Estimated by a model fitted to DFT

Task: estimate the estimated r2SCAN+rVV10 result for the cubic Nb<sub>3</sub>Sn(100)/cubic LaPt<sub>2</sub>(100) interface.
Answer: interface separation energy 3.78 J/m2

Task: estimate the estimated r2SCAN+rVV10 result for the orthorhombic WTe<sub>2</sub>(001)/orthorhombic TcP<sub>3</sub>(100) interface (remark: this method failed a lab check: work of separation).
Answer: interface separation energy 0.39 J/m2

Task: estimate the estimated r2SCAN+rVV10 result for the tetragonal Nb<sub>5</sub>Se<sub>4</sub>(100)/cubic Cu<sub>3</sub>TaTe<sub>4</sub>(110) interface (remark: this method failed a lab check: work of separation).
Answer: interface separation energy 0.45 J/m2

Task: estimate the estimated r2SCAN+rVV10 result for the cubic Cu(100)/tetragonal W<sub>5</sub>Si<sub>3</sub>(100) interface.
Answer: interface separation energy 2.93 J/m2

Task: estimate the estimated r2SCAN+rVV10 result for the tetragonal MnAl(201)/cubic Li(110) interface.
Answer: interface separation energy 1.89 J/m2

Task: estimate the estimated r2SCAN+rVV10 result for P21/m Nb2Se3(10-1) on I41md TaP(001).
Answer: interface separation energy 2.75 J/m2

Task: estimate the estimated r2SCAN+rVV10 result for the cubic ZrC(100)/tetragonal PtS(110) interface (remark: this method failed a lab check: work of separation).
Answer: interface separation energy 1.74 J/m2

Q: What does estimated r2SCAN+rVV10 give for the interface between Al(111) and Ta<sub>2</sub>C(01−11) (remark: this method has passed no lab check, and failed one on pairs that react)?
A: The work of interfacial separation per unit area is 3.03 J/m2.